Surrogate-model predictions

crystal; symmetry; system; theory; remark; (1−/2−) thermodynamic transition level above the valence band edge [eV]
4H-SiC; No. 186; nitrogen–beryllium defect pair (N_i–Be_Si); ML-predicted HSE06; shallow levels aren't counted; 2.58